Machine-learning estimates, not calculations

Task: estimate the surrogate HSE06 result for the nearest-neighbour configuration of an extra H atom between lattice sites and an interstitial Co atom in bixbyite Sc2O3 (remark: shallow levels aren't counted).
Answer: transition level below conduction band (+3/+2) 3.3 eV

Task: estimate the ML-estimated HSE06 result for Sr on the Ga sublattice next to Y substituting for Ga in β-Ga2O3 (remark: shallow levels aren't counted).
Answer: ε(0/-1) measured down from the conduction band edge 3.23 eV

Q: What does estimated HSE06 give for substitutional Bi neighboring vanadium at an interstitial site in diamond cubic Si (remark: shallow levels aren't counted)?
A: The (2+/+) charge transition level below the CBM is 0.57 eV.

Q: What does ML-predicted HSE06 give for the nearest-neighbour configuration of one C atom in place of a host B atom and one Nb atom in place of a host B atom in zinc-blende BAs (remark: shallow levels aren't counted)?
A: The +2/+1 level below the conduction band minimum is 1.26 eV.

Q: What does ML-estimated HSE06 give for P on the Si sublattice in the first coordination shell of the S-on-O substitution in α-quartz SiO2 (remark: shallow levels aren't counted)?
A: The transition level below conduction band (+2/+1) is 7.76 eV.

Task: estimate the ML-HSE06 result for Ga on C's site next to Ge on Si's site in β-SiC (remark: shallow levels aren't counted).
Answer: ε(0/-1) measured down from the conduction band edge 0.96 eV

Task: estimate the estimated HSE06 result for a nearest-neighbor pair of interstitial nickel and substitutional yttrium on the hafnium sublattice in monoclinic HfO2 [P21/c] (remark: shallow levels aren't counted).
Answer: E_C − ε(-1/-2) 0.18 eV

Q: What does ML-HSE06 give for the O vacancy and Li on the In sublattice side by side in c-In2O3 (remark: shallow levels aren't counted)?
A: The depth of the +2/+1 level below the CBM is 2.23 eV.

Task: estimate the estimated HSE06 result for the 1NN complex of Na on the Al sublattice with one N atom in an interstitial position in wurtzite AlN (remark: shallow levels aren't counted).
Answer: CBM-referenced depth of ε(-2/-3) 1.43 eV

Task: estimate the surrogate HSE06 result for the Sc-on-Zr substitution with a vacancy on the Zr sublattice as its nearest neighbour in ZrSiO4 [I41/amd] (remark: shallow levels aren't counted).
Answer: distance of the 0/-1 level below the conduction band 5.11 eV

Task: estimate the ML-HSE06 result for a nearest-neighbor pair of interstitial Mn and substitutional Zr on the Ga sublattice in wurtzite GaN (remark: shallow levels aren't counted).
Answer: ε(+4/+3) measured down from the conduction band edge 3.11 eV

Task: estimate the ML-predicted HSE06 result for a vacancy of Ge next to a vacancy of Ge in hexagonal GeO2 (remark: shallow levels aren't counted).
Answer: energy of the -2/-4 transition below the conduction band bottom 0.78 eV

Q: What does ML-predicted HSE06 give for the P_O-K_i complex in HfSiO4 [I41/amd] (remark: shallow levels aren't counted)?
A: The +1/0 transition level relative to the CBM (downward) is 4.65 eV.

Q: What does estimated HSE06 give for substitutional Si on the Ca sublattice paired with interstitial K in fluorite CaF2 (remark: shallow levels aren't counted)?
A: The transition level below conduction band (-1/-3) is 0.4 eV.

Task: estimate the ML-predicted HSE06 result for substitutional nickel on the zinc sublattice next to a fluorine interstitial in zinc-blende ZnS (remark: shallow levels aren't counted).
Answer: -1/-2 transition level relative to the CBM (downward) 0.6 eV

Q: What does estimated HSE06 give for a nearest-neighbor pair of Sb on the La site and Na on the La site in hexagonal La2O3 [P-3m1] (remark: shallow levels aren't counted)?
A: The energy of the +1/0 transition below the conduction band bottom is 4.53 eV.